Neural-network predictions for materials that may not exist (not calculations).

When GaMnYSi$_2$ in I-4m2 is calculated with ML-r2SCAN, the spin polarization at the Fermi level is -17 %.

We ran ML-r²SCAN+rVV10 shifted to the HSE06 gap on Bi$_2$Ag$_2$K$_3$Rb in Pm and found that its optical constant n at 589 nm is 4.12.

When OsLu$_3$ in Pnma is calculated with ML-r2SCAN, the magnitude of the spin polarisation of the Fermi-level density of states is 3.3 %.

We ran ML-r2SCAN on Ba3B2O5F2 in I4/mmm and found that its electron polaron binding energy is 180 meV.

We ran ML-r2SCAN on Al$_3$Sc$_2$La$_3$O$_{12}$ in Pnc2 and found that its hydrostatic pressure coefficient of the energy gap is 7 meV/GPa.

When GdSrSb$_2$Br in Cc is calculated with ML-r²SCAN+rVV10, the hydrostatic pressure coefficient of the energy gap is -36 meV/GPa.

We ran ML-r2SCAN on a neutral Co vacancy in MoCo3B2 in P6422 (Co-rich) and found that its E$_f$ (unrelaxed) is 1.87 eV.

We ran ML-HSE06 + spin-orbit coupling on the junction between In$_{0.125}$Al$_{0.5}$Ga$_{0.375}$N and AlGaN (93.75% Al), coherently strained to (0001)-oriented Al$_{0.5}$Ga$_{0.5}$N and found that its estimated band gap E$_g$ of the second layer is 5.24 eV.